crystal  space group  method  result
Hf2Ga2Al  Fdd2  ML-r2SCAN  Poisson ratio 0.240
Ca5N2Se2  C2/m  ML-r2SCAN+rVV10 shifted to the HSE06 gap  birefringence at 589 nm 0.111
RhRu2O6  P-42m  ML-r2SCAN  Curie Weiss temperature -103 K
Zn4BeO5  P21/c  ML-r2SCAN shifted to the HSE06 gap  birefringence at 589 nm 0.0189